Ba2GaNbO6 (No. 225), substitutional Er on the Ba site, in the growth regime where the defect forms most readily by ML-r2SCAN with HSE06 band edges (remark: further charges may be stable) => defect formation energy E^f for a mid-gap Fermi level 0.87 eV
benitoite-type KMgP3O9, substitutional Tm on the K site, in the growth regime where the defect forms most readily by ML-r2SCAN with HSE06 band edges (remark: further charges may be stable) => defect formation energy E^f for a mid-gap Fermi level 3.04 eV
SrCuScSe3 (No. 11), substitutional Eu on the Sc site, in the growth regime where the defect forms most readily by ML-r2SCAN with HSE06 band edges (remark: further charges may be stable) => defect formation energy E^f for a mid-gap Fermi level 0.52 eV
Mg2GeS4 (No. 62), substitutional Tl on the Mg site by an ML model of the study of a defect (r2SCAN, against HSE06's band edges) (remark: further charges may be stable) => energy of formation of the defect with the Fermi energy at the gap centre, in the growth limit that favours it 0.84 eV